These calculated values have been blurred a little, so none is exact.

Here the transition level above valence band (+2/+1) for the Sn_{Ga}–V_{N} pair in gallium(III) nitride (GaN) is given by approximate r²SCAN as 1.53 eV.
With the approximate HSE06 functional, the transition level above valence band (+1/0) for the point defect Zn_{Si} in silicon (Si) (remark: at or just beyond a band edge in HSE06) works out to about 0.8 eV.
With exchange and correlation described by approximate r²SCAN, the transition level above valence band (0/-2) for the Ge_{La}–Hf_{La} pair in hexagonal lanthanum(III) oxide (P-3m1) (remark: the host may rearrange around Ge_La–Hf_La(0); the host may rearrange around Ge_La–Hf_La(-2)) is 3.7 eV.
Property: transition level above valence band (0/-2); system: the P_{In}–P_{In} pair in indium(III) phosphide (InP); approximate r²SCAN value: 0.8 eV.
